Machine-learning estimates for materials that may not exist (not first-principles results).

We ran ML-r2SCAN+rVV10 on bilayer ZrTiS4 (remark: this method failed a lab check) and found that its work of separation is 0.296 J/m².
We ran ML-r2SCAN+rVV10 on bilayer CuC2NH2Br (remark: this method failed a lab check) and found that its work of separation is 0.269 J/m².
We ran ML-r2SCAN+rVV10 on bilayer AlTe (remark: this method failed a lab check) and found that its work of separation is 0.215 J/m².
When bilayer Mn2BiTe2 is calculated with ML-r2SCAN+rVV10 (remark: this method failed a lab check), the work of separation is 0.408 J/m².
We ran ML-r2SCAN+rVV10 on bilayer CoNiS4 (remark: this method failed a lab check) and found that its work of separation is 0.791 J/m².
When bilayer Nb3TeCl7 is calculated with ML-r2SCAN+rVV10 (remark: this method failed a lab check), the work of separation is 0.235 J/m².
We ran ML-r2SCAN+rVV10 on bilayer Ta2In3Se5 (remark: this method failed a lab check) and found that its work of separation is 0.365 J/m².
We ran ML-r2SCAN+rVV10 on bilayer TaTe4I (remark: this method failed a lab check) and found that its work of separation is 0.289 J/m².